A fitted model's guesses (not first-principles results):

Calculations on La16MgSiPd6O4 [P3m1] with ML-DFT-r2SCAN yield an enthalpy of formation of -1.3 eV per atom.

Calculations on Ca3O2F4 [C2] with ML-r²SCAN+U yield an enthalpy of formation of -3.5 eV per atom.

With ML-r²SCAN+rVV10, we obtain for Zn2GeSiP4 [I-4] an enthalpy of formation of -0.3 eV per atom.

Calculations on GdCo2Ga2 [I4/mmm] with ML-DFT-r2SCAN yield an enthalpy of formation of -0.4 eV per atom.

With ML-DFT-r2SCAN, we obtain for Sc4GeB7Os10 [P2/m] an enthalpy of formation of -0.5 eV per atom.

With ML-DFT-r2SCAN, we obtain for La6O [Pnma] an enthalpy of formation of -0.8 eV per atom.

Calculations on Fe2GdAlO6 [P21/c] with ML-DFT-r2SCAN yield an enthalpy of formation of -2.6 eV per atom.

With ML-DFT-r2SCAN, we obtain for TlBa7Bi3Se3 [R3] an enthalpy of formation of -1.6 eV per atom.

With ML-DFT-r2SCAN, we obtain for TiSi3Sn3PdPt [P21] an enthalpy of formation of -0.3 eV per atom.

Calculations on Cs2MoF7 [C2/c] with ML-r²SCAN+U yield an enthalpy of formation of -2.9 eV per atom.

Calculations on Sc2Fe3O8 [P-1] with ML-r²SCAN+U yield an enthalpy of formation of -2.4 eV per atom.

Calculations on AgPt2S3 [R-3m] with ML-optB86b-vdW yield an enthalpy of formation of -0.3 eV per atom.

Calculations on Al4SnSiAs4 [P3m1] with ML-DFT-HSE06 yield an enthalpy of formation of -0.4 eV per atom.

Calculations on PN4H8Cl [Pbcn] with ML-rev-vdW-DF2 yield an enthalpy of formation of -0.6 eV per atom.

Calculations on InGa2FeSb2Te4 [P-1] with ML-vdW-DF-cx yield an enthalpy of formation of -0.1 eV per atom.

With ML-DFT-HSE06, we obtain for GeIrTa2O8 [P2] an enthalpy of formation of -2.1 eV per atom.